1. GaIn2AmYF8 (P3, no. 143): ML-r²SCAN effective mass of holes 11 m_e
2. Ga2Mg5Na6Po6At10 (C2/m, no. 12): ML-r²SCAN+rVV10 effective mass of holes 0.9 m_e
3. KFrCl2 (R-3m, no. 166): ML-r²SCAN+rVV10 effective mass of holes 4 m_e
4. PuK2SrCl8 (P-1, no. 2): ML-r²SCAN+rVV10 effective mass of holes 9 m_e